{"compound": "Bi2GeZrO6", "space_group": "C2, monoclinic", "method": "ML-r²SCAN", "elastic stiffness C12 [GPa]": 52}
{"compound": "Ta2FeCoPt12", "space_group": "Pmn2_1, orthorhombic", "method": "ML-r²SCAN", "elastic stiffness C12 [GPa]": 202}
{"compound": "Ba2IrPd3La4", "space_group": "P3_1, trigonal", "method": "ML-r²SCAN", "elastic stiffness C12 [GPa]": 32}
{"compound": "Hf2PN", "space_group": "R-3m, rhombohedral", "method": "ML-r²SCAN", "elastic stiffness C12 [GPa]": 109}
{"compound": "Sr2CaAuN", "space_group": "P4/mmm, tetragonal", "method": "ML-r²SCAN", "elastic stiffness C12 [GPa]": 27}
{"compound": "Sn2InGe", "space_group": "Pmmn", "method": "ML-r²SCAN", "elastic stiffness C12 [GPa]": 34}
{"compound": "LaPtSi2", "space_group": "P4/mmm, tetragonal", "method": "ML-r²SCAN", "elastic stiffness C12 [GPa]": 74}
{"compound": "IrNi", "space_group": "P4/mmm, tetragonal", "method": "ML-r²SCAN", "elastic stiffness C12 [GPa]": 184}
{"compound": "MnCoAs2", "space_group": "Pmc2_1, orthorhombic", "method": "ML-r²SCAN", "elastic stiffness C12 [GPa]": 44}
{"compound": "MoMg6Au", "space_group": "P4/mmm, tetragonal", "method": "ML-r²SCAN", "elastic stiffness C12 [GPa]": 46}
{"compound": "Co4Se3Te", "space_group": "P6_3/mmc, hexagonal", "method": "ML-r2SCAN+rVV10 and r2SCAN", "elastic stiffness C12 [GPa]": 56}
{"compound": "BaNiPtGa2", "space_group": "P4/nmm, tetragonal", "method": "ML-r²SCAN", "elastic stiffness C12 [GPa]": 49}
{"compound": "Sr2As2S5", "space_group": "Imma, orthorhombic", "method": "ML-r2SCAN+rVV10", "elastic stiffness C12 [GPa]": 26}
{"compound": "CeRh2Si2", "space_group": "P-6m2, hexagonal", "method": "ML-r²SCAN", "elastic stiffness C12 [GPa]": 111}
{"compound": "LiPtPb", "space_group": "P2/m", "method": "ML-r²SCAN", "elastic stiffness C12 [GPa]": 57}
{"compound": "RuAl6Ge2", "space_group": "P-62m, hexagonal", "method": "ML-r²SCAN", "elastic stiffness C12 [GPa]": 77}
{"compound": "ScPdPtRh", "space_group": "F-43m, cubic", "method": "ML-r²SCAN", "elastic stiffness C12 [GPa]": 163}
{"compound": "Sr3Pd4Sn4", "space_group": "Immm, orthorhombic", "method": "ML-r²SCAN", "elastic stiffness C12 [GPa]": 44}
{"compound": "Ba14Sr2Al6O23", "space_group": "P4/mmm, tetragonal", "method": "ML-r²SCAN", "elastic stiffness C12 [GPa]": 53}
{"compound": "CaTiNiP5Au4", "space_group": "P2/m, monoclinic", "method": "ML-r²SCAN", "elastic stiffness C12 [GPa]": 74}
{"compound": "BaCo(SeO4)2", "space_group": "R-3", "method": "ML-r2SCAN+U", "elastic stiffness C12 [GPa]": 42}
{"compound": "Ca2In3Ag2Sn3", "space_group": "P-4m2, tetragonal", "method": "ML-r²SCAN", "elastic stiffness C12 [GPa]": 41}
{"compound": "Ti3Sc4Au4", "space_group": "Immm, orthorhombic", "method": "ML-r²SCAN", "elastic stiffness C12 [GPa]": 92}
{"compound": "Sm2Zn6Sn3", "space_group": "P-62m, hexagonal", "method": "ML-r²SCAN", "elastic stiffness C12 [GPa]": 53}
{"compound": "Nb3Cd2Ag2Pt", "space_group": "P4/mmm, tetragonal", "method": "ML-r²SCAN", "elastic stiffness C12 [GPa]": 91}
{"compound": "BaTeF6", "space_group": "P2_12_12_1, orthorhombic", "method": "ML-r²SCAN", "elastic stiffness C12 [GPa]": 21}
{"compound": "AgZn2WO6", "space_group": "P1, triclinic", "method": "ML-r²SCAN", "elastic stiffness C12 [GPa]": 115}
{"compound": "Ir3YAl4", "space_group": "P4/mmm, tetragonal", "method": "ML-r²SCAN", "elastic stiffness C12 [GPa]": 124}
{"compound": "Se3TaRh12", "space_group": "Cmcm, orthorhombic", "method": "ML-r²SCAN", "elastic stiffness C12 [GPa]": 137}
{"compound": "PdP3 (palladium triphosphide)", "space_group": "Im-3, cubic", "method": "ML-r²SCAN", "elastic stiffness C12 [GPa]": 78}
{"compound": "Tl2Mg2O5", "space_group": "R-3c, rhombohedral", "method": "ML-r²SCAN", "elastic stiffness C12 [GPa]": 109}
{"compound": "TiMoIr6", "space_group": "P4/mmm, tetragonal", "method": "ML-r²SCAN", "elastic stiffness C12 [GPa]": 168}